# Approximate values from a learned model for known or invented materials (not first-principles results)

Q: What does ML-r²SCAN+rVV10 with HSE06 band edges give for a film of CuZn(110) on Nb2O5(100)?
A: The n-type barrier height is 0.33 eV.

Q: What does ML-r²SCAN+D3 give for Ga78Ge22 glass (remark: a learned potential made the glass)?
A: The formation energy per atom is -0.46 eV/atom.

Q: What does ML-r²SCANh give for NaNdTi2O6 (space group P-1)?
A: The formation energy from the elements is -3.31 eV/atom.

Task: estimate the ML-r2SCAN result for the (013) surface of Ca3P3N7 (space group P2/c).
Answer: surface formation energy 1.33 J m⁻²

Task: estimate the ML-r2SCAN result for a neutral vacancy on the hafnium sublattice in HfPt2Zn3 (space group P6/mmm) (Hf-rich growth conditions).
Answer: formation energy E_f 2.66 eV

Q: What does ML-r²SCAN+rVV10 with HSE06 band edges give for R-3m RbTbS2(10-14) on Fd-3m Ge(100) (remark: 4f levels left out)?
A: The valence band offset Ev(RbTbS2) − Ev(Ge) is -2.33 eV.

Task: estimate the ML-r2SCAN result for Sc3BiTe (space group P6_3/mmc).
Answer: formation energy from the elements -0.85 eV/atom

Task: estimate the ML-r2SCAN result for amorphous SiO2/HfO2 with an oxide layer of 75% Mo and 25% Y (remark: a learned potential made the glass; this method failed a lab check; the HfO2 is largely crystalline).
Answer: change in threshold voltage -0.256 V

Task: estimate the ML-r2SCAN result for Al5BO5 (space group R3).
Answer: high-frequency dielectric constant ε∞ (r2SCAN) 3.48

Q: What does ML-r2SCAN give for Sr2LaZn6 (space group P6/mmm)?
A: The unscreened plasma frequency is 4.29 eV.

Task: estimate the ML model of the study of adsorption in HSE06 (starting from r²SCAN's structures) result for the (112) surface of NaTcO4 (space group I41/a).
Answer: adsorption energy E_ads of OH calculated with the HSE06 hybrid functional 2.52 eV

Q: What does ML-r2SCAN give for amorphous Co54Fe12B23Ta11 (remark: a learned potential made the glass)?
A: The dens. is 9.74 g/cm3.